Estimates for ideal, clean interfaces

formula	theory	remark	W$_{sep}$ [J/m²]
MgF$_{2}$(100) on NiBr$_{2}$(0001)	surrogate r2SCAN+rVV10	-	0.21
AlO$_{2}$H(100) on BaZrO$_{3}$(110)	surrogate r2SCAN+rVV10	-	1.31
NbRu(101) on Nb$_{5}$Te$_{4}$(100)	surrogate r2SCAN+rVV10	-	1.47
tetragonal MoO$_{2}$(101) on LaZn$_{5}$(0001)	surrogate r2SCAN+rVV10	-	2.3
P4/mmm NbRu(111) on P-421c Pd4Se(001)	surrogate r2SCAN+rVV10	-	4.81
Pd$_{7}$Se$_{4}$(110) on ZrPtGe(001)	surrogate r2SCAN+rVV10	-	2.76
Fd-3m HfMo2(100) on Pnma MoO3(100)	surrogate r2SCAN+rVV10	this method failed a lab check: work of separation	4.21
LaSb(100) on ZnAs(100)	surrogate r2SCAN+rVV10	this method failed a lab check: work of separation	0.71